Machine-learning estimates, not calculations

surrogate HSE06 hybrid DFT gives the Fe-Sr pair (Fe_i–Sr_Hf) in HfO2 in Pca2_1 an E_b (energy cost of separating the pair) for Sr_Hf[−2] + Fe_i[+2] -> (Sr_Hf-Fe_i)[0] of 1.14 eV. estimated HSE06 hybrid DFT gives the Na-B pair (Na_i–B_C) in 4H-SiC an E_b (energy cost of separating the pair) for neutral pair from neutral constituents of 3.39 eV. ML-HSE06 hybrid DFT predicts that Be on In's site next to F on O's site in bixbyite In2O3 in Ia-3 (remark: shallow levels aren't counted) has a transition level ε(+1/0) measured from the VBM of 0.75 eV. ML-r2SCAN meta-GGA predicts that interstitial Sn (Sn_i) diffusion in ordered zinc-blende In0.5Ga0.5As in P-4m2 (1+ charge state) has a migration barrier of 0.73 eV. ML-HSE06 hybrid DFT gives the Nb-Be pair (Nb_Ga–Be_Ga) in zinc-blende GaAs an E_b (energy cost of separating the pair) for neutral pair from neutral constituents of 1.03 eV. surrogate HSE06 hybrid DFT gives the Fe-Pd pair (Fe_i–Pd_Si) in zinc-blende Si0.5Ge0.5 in F-43m (compositionally ordered alloy) an E_b (energy cost of separating the pair) for neutral pair from neutral constituents of 0.82 eV. estimated HSE06 hybrid DFT predicts that the Cl-Si pair (Cl_i–Si_Sn) in rutile SnO2 in P4_2/mnm (remark: shallow levels aren't counted) has a transition level ε(+2/+1) measured from the VBM of 0.45 eV. ML-estimated r2SCAN meta-GGA gives vanadium migration by the interstitial mechanism in SnO in P4/nmm (tetragonal, charge +4) a migration barrier of 1.14 eV. ML-estimated HSE06 hybrid DFT predicts that the Sn-C pair (Sn_Ti–C_Sr) in tetragonal TiSrO3 in I4/mcm has an E_b (energy cost of separating the pair) for C_Sr[+3] + Sn_Ti[0] -> (C_Sr-Sn_Ti)[+3] of 0.2 eV. estimated HSE06 hybrid DFT predicts that N on O's site next to P on Zr's site in monoclinic ZrO2 in P21/c (remark: shallow levels aren't counted) has a transition level ε(+6/+5) measured from the VBM of 0.72 eV. ML-estimated HSE06 hybrid DFT predicts that the S-F pair (S_O–F_O) in cubic Y2O3 in Ia-3 has an E_b (energy cost of separating the pair) for F_O[+1] + S_O[0] -> (F_O-S_O)[+1] of 0.21 eV. estimated HSE06 hybrid DFT predicts that the I-F pair (I_S–F_S) in 2H-MoS2 has an E_b (energy cost of separating the pair) for neutral pair from neutral constituents of 0.91 eV. ML-HSE06 hybrid DFT gives C on B's site next to interstitial K in BN in F-43m (remark: shallow levels aren't counted) a transition level ε(+2/0) measured from the VBM of 3.78 eV. surrogate HSE06 hybrid DFT gives the H-Ti pair (H_i–Ti_W) in 2H-WSe2 in P6_3/mmc an E_b (energy cost of separating the pair) for Ti_W[−1] + H_i[+1] -> (Ti_W-H_i)[0] of 0.65 eV. ML-estimated HSE06 hybrid DFT predicts that the Na-Lu pair (Na_i–Lu_Ga) in β-Ga2O3 has an E_b (energy cost of separating the pair) for Fermi level at the host's own trapped hole's level of 0.07 eV. estimated HSE06 hybrid DFT predicts that the Y-Be pair (Y_Al–Be_Al) in corundum (Al2O3) has an E_b (energy cost of separating the pair) for neutral pair from neutral constituents of 0.51 eV. ML-HSE06 hybrid DFT predicts that the vacancy-Na pair (V_O–Na_Hf) in ordered Hf0.5Zr0.5O2 in Pc (compositionally ordered alloy) has an E_b (energy cost of separating the pair) for Na_Hf[−3] + V_O[+2] -> (Na_Hf-V_O)[−1] of 2.08 eV. estimated HSE06 hybrid DFT predicts that the Br-Al pair (Br_P–Al_Ga) in zinc-blende GaP in F-43m (remark: shallow levels aren't counted) has a transition level ε(+1/0) measured from the VBM of 1.54 eV. ML-estimated HSE06 hybrid DFT predicts that interstitial C next to interstitial Fe in zinc-blende AlAs in F-43m has an E_b (energy cost of separating the pair) for C_i[0] + Fe_i[+1] -> (C_i-Fe_i)[+1] of 0.96 eV. estimated HSE06 hybrid DFT gives the Mo-Li pair (Mo_Ce–Li_Ce) in ceria (CeO2) in Fm-3m an E_b (energy cost of separating the pair) for Li_Ce[−2] + Mo_Ce[+2] -> (Li_Ce-Mo_Ce)[0] of 1.06 eV. estimated HSE06 hybrid DFT gives the Cr-Li pair (Cr_i–Li_Zn) in zinc-blende ZnS in F-43m an E_b (energy cost of separating the pair) for Li_Zn[−1] + Cr_i[+1] -> (Li_Zn-Cr_i)[0] of 0.82 eV. surrogate HSE06 hybrid DFT predicts that the C-In pair (C_i–In_Ga) in wurtzite GaN has an E_b (energy cost of separating the pair) for Fermi level at the valence band maximum of 0.09 eV. estimated HSE06 hybrid DFT predicts that the Co-Co pair (Co_i–Co_i) in cubic BAs in F-43m has an E_b (energy cost of separating the pair) for Co_i[+1] + Co_i[+1] -> (Co_i-Co_i)[+2] of -0.29 eV. ML-predicted HSE06 hybrid DFT gives the Ti-Sn pair (Ti_Si–Sn_Si) in β-Si3N4 in P6_3/m (remark: shallow levels aren't counted) a transition level ε(−2/−3) measured from the VBM of 4.63 eV.